| Crystal | Space group | Theory | Electronic permittivity |
|---|---|---|---|
| Ca3Nd(BO3)3 | R-3 | ML-DFT-HSE06 | 2.94 |